Rough figures, taken from calculations and perturbed at random

compound; system; theory; remark; result
monoclinic HfO2; Lu on Hf's site next to S on O's site; approximate HSE06; a level of Lu_Hf–S_O may be missing; binding energy in the neutral charge state 1.41 eV
3C-SiC; O on C's site next to a vacancy of C; approximate HSE06; -; E(+2/+1) − E_VBM 1.89 eV